compound & symmetry & functional & cohesive energy Ec [eV per atom] \\
\hline
C12H16GaNO5As & P-1 & ML-r²SCAN+rVV10 & 4.72 \\
orthorhombic BiAuO₂ & Pnma & ML-r2SCAN & 3.59 \\
Ba6N3ClF2 & P-3m1 & ML-r²SCAN+rVV10 & 4.48 \\
tetragonal BaLaSb₂O₅ & P4/mmm & ML-r2SCAN & 5.21 \\